Values estimated by a neural network.

We ran ML-HSE06+SOC on the Ga0.875In0.125Sb/In0.1875Al0.4375Ga0.375Sb heterojunction, strained to AlSb (001) (remark: this method failed a lab check) and found that its conduction band lineup (In0.1875Al0.4375Ga0.375Sb measured from In0.125Ga0.875Sb) is 0.5 eV.
We ran ML-HSE06+SOC on the Cd0.5625Zn0.4375Se/Hg0.3125Mg0.6875S0.875Te0.125 heterojunction, strained to InP (001) (remark: this method failed a lab check) and found that its conduction band lineup (Hg0.3125Mg0.6875S0.875Te0.125 measured from Zn0.4375Cd0.5625Se) is 0.1 eV.
We ran ML-HSE06+SOC on Ge0.875Sn0.125/Si0.34375Ge0.5625Sn0.09375 on Si0.28125Ge0.71875(110) (remark: this method failed a lab check) and found that its conduction band lineup (Si0.34375Ge0.5625Sn0.09375 measured from Ge0.875Sn0.125) is 0.1 eV.
When the MgTe0.75S0.25/MgTe0.5625Se0.4375 heterojunction, strained to ZnTe (001) is calculated with ML-HSE06+SOC (remark: this method failed a lab check), the conduction band lineup (MgSe0.4375Te0.5625 measured from MgS0.25Te0.75) is -0.1 eV.
When the In0.1875Al0.125Ga0.6875As0.75P0.25/In0.3125Al0.25Ga0.4375As heterojunction, strained to GaAs (110) is calculated with ML-HSE06+SOC (remark: this method failed a lab check), the conduction band lineup (In0.3125Al0.25Ga0.4375As measured from In0.1875Al0.125Ga0.6875As0.75P0.25) is -0.1 eV.
When the In0.5Ga0.5As0.3125P0.6875/GaP0.25As0.75 heterojunction, strained to In0.5Al0.5As (001) is calculated with ML-HSE06+SOC (remark: this method failed a lab check), the conduction band lineup (GaAs0.75P0.25 measured from In0.5Ga0.5As0.3125P0.6875) is 0.0 eV.
When the GaSb/HgS0.25Se0.625Te0.125 heterojunction, strained to CdSe (001) is calculated with ML-HSE06+SOC (remark: this method failed a lab check), the conduction band lineup (HgS0.25Se0.625Te0.125 measured from GaSb) is -1.3 eV.
We ran ML-HSE06+SOC on the Ga0.6875In0.3125As/Al0.4375In0.5625As heterojunction, strained to In0.3125Ga0.6875As (001) (remark: this method failed a lab check) and found that its conduction band lineup (In0.5625Al0.4375As measured from In0.3125Ga0.6875As) is 0.4 eV.